Learned estimates of DFT results for known or invented materials:

Ge2NiSiSr (space group I4mm)
functional: ML-r²SCAN
intraband plasma frequency: 4.9 eV

CoRhZr6 (space group I4/mmm)
functional: ML-r²SCAN
ΔEf: -0.3 eV per atom

amorphous SiO2/HfO2 stack with an oxide layer whose cations are 50% lanthanum and 50% samarium
functional: ML-r²SCAN
remark: a learned potential made the glass; this method failed a lab check; the HfO2 is largely crystalline
ΔVth: -0.58 V

AgPdRh2 (space group Cmmm)
functional: ML-r²SCAN
ΔEf: 0.1 eV per atom

GeO26Ra3Zn22 (space group P2_1/m)
functional: ML-r²SCAN
remark: without LO-TO splitting
top zone-centre optical mode: 680 cm⁻¹

Zr4ScAlZn8Pd5 (space group Pm-3m), neutral Sc vacancy, Sc-rich
functional: ML-r²SCAN
formation enthalpy: 2.0 eV

Ca4MgAl9ZnGa2 (space group R-3m)
functional: ML-r²SCAN
G-modulus: 38 GPa

CdCsGa5O21P3Sm3 (space group Pnma)
functional: ML-r²SCAN
CBM effective mass: 0.5 m_0

ZnS1−xTex (x = 0.9375)–Al0.8125Ga0.1875As0.1875Sb0.8125 heterointerface, strained to GaSb (001)
functional: ML-HSE06+SOC
remark: this method failed a lab check
conduction band offset of Al0.8125Ga0.1875As0.1875Sb0.8125 with respect to ZnS0.0625Te0.9375: 0.0 eV

ordered Cs1.5Na0.5GaSi(001) surface (space group Pnma)
functional: ML-r²SCAN
ionization energy: 1.8 eV

ZnS2O7 (space group P-1), at 300 K
functional: ML-r²SCAN
lattice thermal conductivity without isotope scattering: 1.4 W/m·K

As5Ge3La3O24Ra (space group P3)
functional: ML-HSE
estimated Eg: 5.3 eV

amorphous gallium germanium boron oxynitride (Ge/(Ga+Ge+B) = 0.23, B/(Ga+Ge+B) = 0.06, N/(N+O) = 0.46)
functional: ML-r2SCAN with HSE06's shift
remark: a learned potential made the glass; this method failed a lab check
estimated optical band gap (Tauc): 3.0 eV

HfSTe (space group P2_13), missing Te atom (VTe)
functional: ML-r2SCAN with HSE06 band edges
remark: further charges may be stable
(0/+) level relative to the valence band maximum: 1.2 eV

AgNbO3–Sr0.5Ca0.5Sn0.25Ti0.75O3 heterointerface, strained to LSAT (001)
functional: an ML model of a dielectric-dependent hybrid+SOC
remark: this method failed a lab check
valence band offset of AgNbO3 with respect to Sr0.5Ca0.5Sn0.25Ti0.75O3: 1.1 eV

AlxGa1−xAs (x = 0.625)–GaAs1−xPx (x = 0.25) heterointerface, strained to GaAs (110)
functional: ML-HSE06+SOC
remark: this method failed a lab check
conduction band offset of GaAs0.75P0.25 with respect to Al0.625Ga0.375As: -0.2 eV

FeO3Ta (space group P2_1/m)
functional: ML-HSE
CBM effective mass: 1.8 m_0

Pd9Au2Sn (space group P4/mmm)
functional: ML-r2SCAN+D4
G-modulus: 43 GPa

Al2LuP2Sb (space group P-4m2)
functional: ML-r2SCAN, quasi-harmonic to first order
mean linear thermal expansion coefficient at room temperature from r2SCAN: 6 10⁻⁶/K

GaO4P (space group Cmcm)
functional: ML-DD-RSH-CAM
estimated Eg: 7.6 eV

Cl4Hg3Sr4Te3 (space group P-3m1)
functional: ML-r²SCAN
G-modulus: 11 GPa

P-3m1 Ag2F(01-11)/F-43m GaN(110)
functional: ML-r2SCAN+rVV10 with HSE06 band edges
remark: this method failed a lab check
n-type SBH: 1.5 eV

Au3F12La (space group R-3c)
functional: ML-r²SCAN
static k value: 5.2

Pm-3m YbIn(100) on P42/mnm TiO2(100)
functional: ML-r2SCAN+rVV10 with HSE06 band edges
remark: this method failed a lab check
n-type SBH: 0.4 eV

Al6Pd2Pt (space group P1)
functional: ML-r²SCAN
G-modulus: 54 GPa

B3AsP2 (space group Imm2)
functional: ML-r2SCAN+rVV10, quasi-harmonic to first order
mean linear thermal expansion coefficient at room temperature from r2SCAN: 3 10⁻⁶/K

Al2O3/PdTi interface
functional: ML-r²SCAN
remark: a learned potential made the glass; this method failed a lab check
eWF: 4.0 eV

GeNi8Te7 (space group P1)
functional: ML-r²SCAN
bulk modulus B0: 84 GPa

F6KRb2Yb (space group P2_1/c), Yb vacancy (v_Yb) diffusion, ion charge: 1, path: the easiest
functional: ML-HSE06 on a learned potential's paths
migration energy barrier: 2.0 eV

NH4SmHP3O10 (space group P-1)
functional: ML-r2SCAN+rVV10
CBM effective mass: 0.5 m_0

Sr2Si (space group Pnma), interstitial H
functional: ML-HSE
remark: further charges may be stable
(0/+) level relative to the valence band maximum: 0.6 eV

GeKNbO5 (space group P1)
functional: ML-HSE
estimated Eg: 4.7 eV